Machine-learning estimates, not calculations

ML-predicted HSE06 run on hafnon (HfSiO4), interstitial nickel atom neighboring a tungsten dopant on a hafnium site (Ni_i–W_Hf) finished: pairing energy ((W_Hf–Ni_i)^{0} from W_Hf^{0} + Ni_i^{0}, energy released on pairing) = 0.89 eV
estimated HSE06 run on wurtzite OZn, Zn-site B paired with Zn-site Sb finished: pairing energy ((B_Zn–Sb_Zn)^{4+} from B_Zn^{+} + Sb_Zn^{3+}, energy released on pairing) = -0.88 eV
ML-estimated HSE06 run on quartz-type GeO2, sulfur dopant on an oxygen site neighboring an iron dopant on a germanium site (S_O–Fe_Ge) finished: pairing energy ((Fe_Ge–S_O)^{2+} from Fe_Ge^{0} + S_O^{2+}, energy released on pairing) = 1.49 eV
ML-estimated HSE06 run on wurtzite GaN, gallium interstitial neighboring an interstitial beryllium atom (Ga_i–Be_i) finished: pairing energy (Fermi level at the valence band maximum, energy released on pairing) = -2.05 eV
ML-predicted HSE06 run on monoclinic InGaZnO4 [P2/m], interstitial sodium atom neighboring an aluminum dopant on a zinc site (Na_i–Al_Zn), an ordered alloy finished: pairing energy ((Al_Zn–Na_i)^{2+} from Al_Zn^{+} + Na_i^{+}, energy released on pairing) = -0.39 eV
estimated HSE06 run on monoclinic ZrO2 [P2_1/c], tungsten dopant on a zirconium site neighboring a calcium dopant on a zirconium site (W_Zr–Ca_Zr) finished: pairing energy (Fermi level at the host's own trapped hole's level, energy released on pairing) = 0.37 eV
surrogate HSE06 run on wurtzite AlN [P63mc], interstitial Be next to interstitial C finished: pairing energy ((Be_i–C_i)^{2+} from Be_i^{2+} + C_i^{0}, energy released on pairing) = 1.22 eV
ML-predicted HSE06 run on rutile TiO2, scandium dopant on a titanium site neighboring a copper dopant on a titanium site (Sc_Ti–Cu_Ti) finished: pairing energy ((Cu_Ti–Sc_Ti)^{+} from Cu_Ti^{+} + Sc_Ti^{0}, energy released on pairing) = 0.48 eV
surrogate HSE06 run on cubic Cu2O [Pn-3m], gallium dopant on a copper site neighboring a carbon dopant on an oxygen site (Ga_Cu–C_O) finished: pairing energy ((C_O–Ga_Cu)^{-} from C_O^{-} + Ga_Cu^{0}, energy released on pairing) = 1.22 eV
ML-HSE06 run on monoclinic ordered Hf0.5Zr0.5O2 [Pc], rhenium dopant on a zirconium site neighboring a boron dopant on a hafnium site (Re_Zr–B_Hf), an ordered alloy finished: pairing energy ((B_Hf–Re_Zr)^{4+} from B_Hf^{+} + Re_Zr^{3+}, energy released on pairing) = 0.31 eV
ML-predicted HSE06 run on zinc blende GaAs [F-43m], interstitial chromium atom neighboring a magnesium dopant on a gallium site (Cr_i–Mg_Ga) finished: pairing energy (neutral defects, energy released on pairing) = 1.55 eV
ML-predicted HSE06 run on c-Si, substitutional carbon impurity neighboring a substitutional silver impurity (C_Si–Ag_Si) finished: pairing energy ((Ag_Si–C_Si)^{0} from Ag_Si^{0} + C_Si^{0}, energy released on pairing) = 0.77 eV
surrogate HSE06 run on BN [F-43m], vacancy of N next to interstitial Cr finished: pairing energy ((V_N–Cr_i)^{2+} from V_N^{+} + Cr_i^{+}, energy released on pairing) = 1.42 eV
ML-estimated HSE06 run on α-Al2O3, iron dopant on an aluminum site neighboring an iron dopant on an aluminum site (Fe_Al–Fe_Al) finished: pairing energy (neutral defects, energy released on pairing) = 0.29 eV
ML-estimated HSE06 run on 2H-WS2 [P6_3/mmc], oxygen dopant on a sulfur site neighboring a sodium dopant on a tungsten site (O_S–Na_W) finished: pairing energy (neutral defects, energy released on pairing) = 1.15 eV
surrogate HSE06 run on 4H-SiC [P6_3mc], interstitial chlorine atom neighboring a phosphorus dopant on a silicon site (Cl_i–P_Si) finished: pairing energy ((P_Si–Cl_i)^{2+} from P_Si^{+} + Cl_i^{+}, energy released on pairing) = -0.32 eV
ML-predicted HSE06 run on m-HfO2, sulfur dopant on an oxygen site neighboring a lithium dopant on a hafnium site (S_O–Li_Hf) finished: pairing energy (Fermi level at the host's own trapped hole's level, energy released on pairing) = 3.89 eV
surrogate HSE06 run on beta-Si3N4 [P63/m], C on Si's site next to Sc on Si's site finished: pairing energy ((C_Si–Sc_Si)^{3-} from C_Si^{2-} + Sc_Si^{-}, energy released on pairing) = -0.19 eV
ML-HSE06 run on cubic BAs [F-43m], vacancy of As next to interstitial Li finished: pairing energy ((V_As–Li_i)^{+} from V_As^{0} + Li_i^{+}, energy released on pairing) = 1.17 eV
ML-predicted HSE06 run on ceria (CeO2) [Fm-3m], lanthanum dopant on a cerium site neighboring a lanthanum dopant on a cerium site (La_Ce–La_Ce) finished: pairing energy ((La_Ce–La_Ce)^{0} from La_Ce^{0} + La_Ce^{0}, energy released on pairing) = 0.83 eV
estimated HSE06 run on hexagonal La2O3, interstitial beryllium atom neighboring a silicon dopant on a lanthanum site (Be_i–Si_La) finished: pairing energy (neutral defects, energy released on pairing) = 0.91 eV
ML-predicted HSE06 run on B1 MgO, zinc dopant on a magnesium site neighboring a boron dopant on a magnesium site (Zn_Mg–B_Mg) finished: pairing energy (neutral defects, energy released on pairing) = 0.82 eV
ML-predicted HSE06 run on tetragonal rutile SnO2, interstitial fluorine atom neighboring a magnesium dopant on a tin site (F_i–Mg_Sn) finished: pairing energy ((Mg_Sn–F_i)^{3-} from Mg_Sn^{2-} + F_i^{-}, energy released on pairing) = -0.53 eV
ML-HSE06 run on cubic C [Fd-3m], interstitial chromium atom neighboring a substitutional silicon impurity (Cr_i–Si_C) finished: pairing energy ((Si_C–Cr_i)^{-} from Si_C^{0} + Cr_i^{-}, energy released on pairing) = 0.93 eV